## NdLa3O6 [C2/c]
ML-DFT-r2SCAN results
bulk modulus: 119 GPa

## Y3Ni2Ge4Te6As3 [#65]
ML-DFT-r2SCAN results
bulk modulus: 57 GPa

## Nd3CoIr13Rh7 [#187]
ML-DFT-r2SCAN results
bulk modulus: 252 GPa

## ZnSnSb2O7 [#2]
ML-DFT-r2SCAN results
bulk modulus: 107 GPa